- Al12H17Cl2NS4 (P-1): ML-r²SCAN+rVV10 formation energy per atom -0.44 eV atom⁻¹
- Cu5MgO8 (F-43m): ML-r2SCAN formation energy per atom -0.95 eV atom⁻¹
- N2S3O2 (C2/c): ML-r2SCAN formation energy per atom -0.08 eV atom⁻¹
- V2Zn12Sb6Se25S3 (P21/m): ML-r²SCAN+rVV10 formation energy per atom -0.60 eV atom⁻¹
- TiV2O6 (P42/mnm): ML-r²SCAN+U formation energy per atom -2.76 eV atom⁻¹
- Li2PdS3 (P-31m): ML-r²SCANh formation energy per atom -0.89 eV atom⁻¹
- YMgNb3Al2Au (P-6m2): ML-r2SCAN formation energy per atom -0.30 eV atom⁻¹
- La4Mg8In3GaSi4 (I4mm): ML-r2SCAN formation energy per atom -0.49 eV atom⁻¹